Rough figures, taken from calculations and perturbed at random

## 4H-SiC, single Si vacancy as a nearest neighbour of substitutional P on the C site
approximate HSE06 results
remark: P_C–v_Si(0) can rearrange into a lower defect; P_C–v_Si can rearrange into a lower defect; v_Si can rearrange into a lower defect
binding energy for all-neutral constituents: 4.31 eV

## monoclinic HfO2, Y_Hf-Cu_i complex
approximate HSE06 results
binding energy (positive if they attract) (between neutral defects): 5.3 eV

## diamond, carbon vacancy beside a Ge_C substitution
approximate HSE06 results
charge-neutral pair binding energy: 5.66 eV

## theta-Al2O3 in C2/m, Mg occupying one Al site in the first coordination shell of F substituting for O
approximate HSE06 results
stabilization energy of the pair in F_O(+1) + Mg_Al(-1) → F_O–Mg_Al(0): 0.59 eV

## C-type Y2O3, V_O vacancy beside a F atom occupying an O site
approximate HSE06 results
binding energy (positive if they attract) (Fermi level at the conduction band's bottom): -0.03 eV

## cubic In2O3, Sn in place of one In atom beside Mo substituting for In
approximate HSE06 results
binding energy (positive if they attract) (between neutral defects): -0.59 eV

## baddeleyite (ZrO2), Ca on Zr's site next to a vacancy of O
approximate HSE06 results
association energy for Ca_Zr(-2) + v_O(+1) → Ca_Zr–v_O(-1): 0.79 eV

## quartz-type GeO2, P substituting for Ge in the first coordination shell of the F-on-O substitution
approximate HSE06 results
remark: F_O–P_Ge(0) has rearranged away from the named sites
binding energy of the neutral pair: 2.54 eV